Estimates for ideal, clean interfaces

ML-r²SCAN+rVV10 gives Fm-3m ThP(100) on a R-3m KErTe2(10-14) substrate (remark: this method failed a lab check: work of separation) a work of separation of 0.77 J/m².

ML-r²SCAN+rVV10 gives P63/mmc Ti(10-10) on a Cmcm YGe3(010) substrate a work of separation of 4.18 J/m².

ML-r²SCAN+rVV10 gives P-3m1 BaMg2Bi2(0001) on a Fddd Sc2Te3(001) substrate a work of separation of 0.56 J/m².

ML-r²SCAN+rVV10 gives P42/mnm V8N(100) on Fm-3m LaMg3(110) a work of separation of 2.98 J/m².

ML-r²SCAN+rVV10 gives P6/mmm ThNi2(10-10) on Pnma TiB(210) a work of separation of 4.66 J/m².

ML-r²SCAN+rVV10 gives P-3m1 ZrTe2(0001) on a Fd-3m Ge(110) substrate (remark: this method failed a lab check: work of separation) a work of separation of 0.38 J/m².

ML-r²SCAN+rVV10 predicts that Im-3m Cs(100) on an I41/amd HfSiO4(110) substrate (remark: this method failed a lab check: work of separation) has a work of separation of 0.61 J/m².

ML-r²SCAN+rVV10 gives P63/mmc Be(0001) on a F-43m NbRuSb(110) substrate (remark: this method failed a lab check: work of separation) a work of separation of 2.87 J/m².

ML-r²SCAN+rVV10 gives R3m MoS2(0001) on a Fm-3m SnF3(111) substrate a work of separation of 0.16 J/m².

ML-r²SCAN+rVV10 predicts that P6/mmm ZrB2(0001) on a Fm-3m NaCl(110) substrate (remark: this method failed a lab check: work of separation) has a work of separation of 0.87 J/m².

ML-r²SCAN+rVV10 gives Im-3m Nb(100) on a R-3 MgTiO3(01-12) substrate (remark: this method failed a lab check: work of separation) a work of separation of 2.22 J/m².

ML-r²SCAN+rVV10 predicts that I4/mcm Mo5Si3(100) on P63/mmc LiO(10-12) (remark: this method failed a lab check: work of separation) has a work of separation of 5.2 J/m².

ML-r²SCAN+rVV10 predicts that P63/mmc MnAs(10-10) on a P63/mmc Os(10-11) substrate has a work of separation of 3.46 J/m².

ML-r²SCAN+rVV10 gives P21/m TaSe3(001) on a Fm-3m MgO(100) substrate (remark: this method failed a lab check: work of separation) a work of separation of 0.37 J/m².

ML-r²SCAN+rVV10 predicts that Fm-3m Co2FeAl(100) on a R-3m Pt2Te3(0001) substrate has a work of separation of 1.91 J/m².

ML-r²SCAN+rVV10 predicts that P2/c ScTaO4(010) on P41212 SiO2(001) has a work of separation of 2.85 J/m².

ML-r²SCAN+rVV10 gives Fm-3m Co2MnSn(100) on an Amm2 KNbO3(010) substrate (remark: this method failed a lab check: work of separation) a work of separation of 1.7 J/m².

ML-r²SCAN+rVV10 gives P21/m Pt6Si5(001) on C2/m Ni3Sn4(20-1) a work of separation of 2.55 J/m².

ML-r²SCAN+rVV10 predicts that Fm-3m Pb(111) on a P6/mmm VB2(10-11) substrate has a work of separation of 1.49 J/m².

ML-r²SCAN+rVV10 gives Pm-3m ScAl3(100) on a Fm-3m HoAs(100) substrate a work of separation of 1.76 J/m².

ML-r²SCAN+rVV10 gives Im-3m Mo(110) on a P21/m HfTe3(001) substrate a work of separation of 1.91 J/m².

ML-r²SCAN+rVV10 predicts that P4/mmm TiAlN2(001) [rock salt (100)] on a Pm-3m Ni3Si(110) substrate has a work of separation of 3.66 J/m².

ML-r²SCAN+rVV10 gives Pmn21 Cu2HgSiS4(110) on an I41/amd ThSiO4(110) substrate a work of separation of 0.63 J/m².

ML-r²SCAN+rVV10 gives Pmmn Cu3Ge(100) on a Fm-3m YB12(111) substrate a work of separation of 3.53 J/m².

ML-r²SCAN+rVV10 gives Pc Ag2ZnSiS4(010) on P-3m1 Nd2O3(0001) a work of separation of 0.91 J/m².

ML-r²SCAN+rVV10 gives Immm Rb2PtS2(001) on a Fm-3m ZrO2(111) substrate a work of separation of 0.45 J/m².

ML-r²SCAN+rVV10 predicts that I-42d CuGaS2(101) on a Pnma CaSnO3(010) substrate has a work of separation of 0.81 J/m².

ML-r²SCAN+rVV10 predicts that I4/mcm Zr2Si(101) on a Fm-3m MgS(100) substrate (remark: this method failed a lab check: work of separation) has a work of separation of 1.09 J/m².

ML-r²SCAN+rVV10 gives P4/mmm BaNb4O6(100) on a C2/m CuAl(001) substrate a work of separation of 2.35 J/m².

ML-r²SCAN+rVV10 gives P6/mmm YbSi2(11-20) on P4/mmm MnPt(110) a work of separation of 2.79 J/m².

ML-r²SCAN+rVV10 gives I41/a SrMoO4(001) on Pna21 ZnGeN2(010) a work of separation of 1.62 J/m².

ML-r²SCAN+rVV10 predicts that I4/mcm TiSb2(101) on R-3m MgAl2Se4(0001) (remark: this method failed a lab check: work of separation) has a work of separation of 0.3 J/m².